Estimates for ideal, clean interfaces

Be(0001)/LaAlO₃(101̄0) interface by ML-r2SCAN+rVV10 (remark: this method failed a lab check: a work of adhesion's change between two substrates) -> ideal work of separation (W_sep) 1.08 J m-2